Estimates, from a fitted model

For each compound: ML-estimated band gap [eV]; ML-estimated bulk modulus K [GPa]
RuSi$_{0.58}$Ge$_{0.42}$ | 0.22 198
tetragonal BaO$_{0.8}$S$_{1.2}$ (I4/mmm) | 2.46 48.8
Si2Ag2S8Hg3 | 2.34 41.2
Sr$_4$IGaO$_8$ | 3.71 92
Nd$_2$Ni$_{0.95}$Co$_{0.05}$MnO$_6$ | 1.46 170
Ag3AsO3 | 2.48 46.4
Al$_{0.1}$Ga$_{0.9}$P | 2.28 86
CdAlPS | 2.70 75